Properties predicted by machine learning (not simulated directly)

Formula & Method & Unrelaxed work of separation W$_{sep}$ [J/m^2] \\
\hline
NiTe$_2$/monolayer α-In$_2$Se$_3$ (tetrahedral In down) junction & ML-r2SCAN+rVV10 & 0.27 \\
In(001)/monolayer h-BN junction & ML-r2SCAN+rVV10 & 0.28 \\